Output of a DFT surrogate:

Calculations on glassy Si0.4Y0.32Mg0.28Ox with an ML model of a learned potential yield a ρ of 3.60 g/cc. With an ML model of a learned potential, we obtain for amorphous Si50Al44Mg6 oxide a ρ of 2.48 g/cc. Calculations on glassy Ge–As–Se (30 at.% Ge, 11 at.% As and 59 at.% Se) with an ML model of a learned potential yield a ρ of 4.21 g/cc. Calculations on glassy Ga-La-Ti-O-N (cation ratio Ga:La:Ti = 76:18:6, N/(N+O) = 0.37) with an ML model of a learned potential yield a ρ of 4.90 g/cc. Calculations on amorphous Si61Al29Sc10 oxynitride with 9% N with an ML model of a learned potential yield a ρ of 2.57 g/cc. Calculations on glassy Ge–Si–Se (17 at.% Ge, 12 at.% Si and 71 at.% Se) with an ML model of a learned potential yield a ρ of 3.58 g/cc. With an ML model of a learned potential, we obtain for glassy SiTaOx (Si:Ta = 91:9) a ρ of 2.63 g/cc. With an ML model of a learned potential, we obtain for amorphous Ti5Ge6Se73As16 a ρ of 4.12 g/cc. Calculations on glassy La0.47Al0.3Si0.17Ta0.06Ox with an ML model of a learned potential yield a ρ of 5.00 g/cc. Calculations on glassy Sb–Se (7 at.% Sb and 93 at.% Se) with an ML model of a learned potential yield a ρ of 4.28 g/cc. Calculations on amorphous La50As50 oxide with an ML model of a learned potential yield a ρ of 5.08 g/cc. With an ML model of a learned potential, we obtain for glassy Sc0.59Ti0.21Si0.2Ox a ρ of 3.61 g/cc. Calculations on glassy Si-Sc-Al-O-N (cation ratio Si:Sc:Al = 63:29:8, N/(N+O) = 0.24) with an ML model of a learned potential yield a ρ of 2.88 g/cc. With an ML model of a learned potential, we obtain for glassy Mg0.56Si0.31Ta0.13Ox a ρ of 3.74 g/cc. With an ML model of a learned potential, we obtain for amorphous As24Ge9Sb22Te45 a ρ of 5.63 g/cc. With an ML model of a learned potential, we obtain for amorphous As48Al43Y9 oxide a ρ of 3.53 g/cc. With an ML model of a learned potential, we obtain for glassy Ge–Si–As–Te–Se (11 at.% Ge, 15 at.% Si, 17 at.% As, 44 at.% Te and 13 at.% Se) a ρ of 4.55 g/cc. With an ML model of a learned potential, we obtain for glassy Al0.7Sr0.2Si0.1Ox a ρ of 3.17 g/cc. Calculations on glassy Ga–Si–S (7 at.% Ga, 12 at.% Si and 81 at.% S) with an ML model of a learned potential yield a ρ of 1.99 g/cc. With an ML model of a learned potential, we obtain for glassy Ge–Sb–Te–Se (37 at.% Ge, 13 at.% Sb, 21 at.% Te and 29 at.% Se) a ρ of 5.14 g/cc. With an ML model of a learned potential, we obtain for glassy Al-Si-O-N (cation ratio Al:Si = 76:24, N/(N+O) = 0.17) a ρ of 2.85 g/cc. With an ML model of a learned potential, we obtain for glassy As–Te–S (17 at.% As, 21 at.% Te and 62 at.% S) a ρ of 3.45 g/cc. With an ML model of a learned potential, we obtain for amorphous Ge50Si29Te13O8 a ρ of 4.39 g/cc. With an ML model of a learned potential, we obtain for glassy Al-Ga-O-N (cation ratio Al:Ga = 55:45, N/(N+O) = 0.27) a ρ of 3.64 g/cc.